Machine-learning estimates, not calculations

Q: What does estimated r²SCAN+rVV10 give for a film of trigonal Ge₂As₂Te₅ (0001) on cubic Na₂S (111)?
A: The work per unit area to separate the interface into two free surfaces is 0.26 J/m^2.

Q: What does estimated r²SCAN+rVV10 give for a film of tetragonal TaRu (110) on tetragonal CaHCl (001) (remark: this method failed a lab check: work of separation)?
A: The work per unit area to separate the interface into two free surfaces is 0.51 J/m^2.

Task: estimate the estimated r²SCAN+rVV10 result for a film of hexagonal Ti₂AlC (0001) on tetragonal Mn₂Au (110).
Answer: work per unit area to separate the interface into two free surfaces 3.63 J/m^2

Task: estimate the estimated r²SCAN+rVV10 result for a film of cubic CoSi₂ (111) on hexagonal Zr₂InN (101̄0).
Answer: work per unit area to separate the interface into two free surfaces 2.15 J/m^2

Q: What does estimated r²SCAN+rVV10 give for a film of hexagonal SrPd₅ (0001) on trigonal Ti₃O (101̄0)?
A: The work per unit area to separate the interface into two free surfaces is 4.59 J/m^2.

Task: estimate the estimated r²SCAN+rVV10 result for a film of rhombohedral LaCuO₃ (011̄2) on tetragonal Hf₃Ge (110).
Answer: work per unit area to separate the interface into two free surfaces 9.46 J/m^2

Task: estimate the estimated r²SCAN+rVV10 result for a film of hexagonal ThIr₅ (112̄1) on TaN (101̄0) [P6̄2m].
Answer: work per unit area to separate the interface into two free surfaces 4.64 J/m^2

Q: What does estimated r²SCAN+rVV10 give for I4/mcm Mo5Si3(100) on P6/mmm MgB2(10-10)?
A: The work per unit area to separate the interface into two free surfaces is 5.01 J/m^2.

Q: What does estimated r²SCAN+rVV10 give for Fm-3m LuS(100) on I4/mmm Sr3Ti2O7(001) (remark: this method failed a lab check: work of separation)?
A: The work per unit area to separate the interface into two free surfaces is 2.07 J/m^2.

Task: estimate the estimated r²SCAN+rVV10 result for a film of tetragonal Nb₄N₅ (001) on tetragonal Ca₄Bi₂O (001) (remark: this method failed a lab check: work of separation).
Answer: work per unit area to separate the interface into two free surfaces 1.57 J/m^2

Task: estimate the estimated r²SCAN+rVV10 result for a film of hexagonal TaSi₂ (0001) on cubic Nb (111).
Answer: work per unit area to separate the interface into two free surfaces 4.53 J/m^2

Task: estimate the estimated r²SCAN+rVV10 result for Pt3Sn(111) on GaN(10−10) (wurtzite structure) (remark: this method failed its lab check).
Answer: reversible work per unit area to separate the interface into two free surfaces 1.96 J/m^2

Q: What does estimated r²SCAN+rVV10 give for a film of cubic Cu₂O (110) on cubic IrAs₃ (110)?
A: The work per unit area to separate the interface into two free surfaces is 1.72 J/m^2.

Task: estimate the estimated r²SCAN+rVV10 result for CuZn (110) bonded to Sb₂O₃ (100) (remark: this method failed a lab check: a work of adhesion's change between two substrates).
Answer: reversible work per unit area to separate the interface into two free surfaces 0.28 J/m^2

Task: estimate the estimated r²SCAN+rVV10 result for a film of trigonal Te (101̄0) on tetragonal Ba₂PbO₄ (110).
Answer: work per unit area to separate the interface into two free surfaces 0.45 J/m^2

Q: What does estimated r²SCAN+rVV10 give for a film of cubic Ra (110) on cubic Ca₂Nb₂O₇ (110) (remark: this method failed a lab check: work of separation)?
A: The work per unit area to separate the interface into two free surfaces is 1.07 J/m^2.

Q: What does estimated r²SCAN+rVV10 give for a film of orthorhombic SrTa₂O₆ (001) on rhombohedral RbIO₃ (112̄0)?
A: The work per unit area to separate the interface into two free surfaces is 0.93 J/m^2.

Q: What does estimated r²SCAN+rVV10 give for a film of cubic TbZn (111) on rhombohedral Cr₂O₃ (0001) (remark: this method failed a lab check: work of separation)?
A: The work per unit area to separate the interface into two free surfaces is 3.78 J/m^2.

Q: What does estimated r²SCAN+rVV10 give for a film of orthorhombic ZrGe₂ (010) on cubic NdZn (100)?
A: The work per unit area to separate the interface into two free surfaces is 3.32 J/m^2.

Q: What does estimated r²SCAN+rVV10 give for a film of tetragonal PbClF (001) on rhombohedral Sr₃V₂O₈ (0001)?
A: The work per unit area to separate the interface into two free surfaces is 0.34 J/m^2.

Task: estimate the estimated r²SCAN+rVV10 result for I4/mmm In(001) on P63/mmc Pt2B(10-10).
Answer: work per unit area to separate the interface into two free surfaces 2.22 J/m^2

Q: What does estimated r²SCAN+rVV10 give for a film of rhombohedral Ni₃C (112̄3) on orthorhombic NiSb₂ (110)?
A: The work per unit area to separate the interface into two free surfaces is 2.93 J/m^2.

Task: estimate the estimated r²SCAN+rVV10 result for a film of tetragonal Ti₅Te₄ (100) on orthorhombic Sc₂S₃ (001) (remark: this method failed a lab check: work of separation).
Answer: work per unit area to separate the interface into two free surfaces 0.75 J/m^2

Task: estimate the estimated r²SCAN+rVV10 result for a film of tetragonal PdHg (101) on hexagonal Hf₃Al₃C₅ (0001).
Answer: work per unit area to separate the interface into two free surfaces 2.94 J/m^2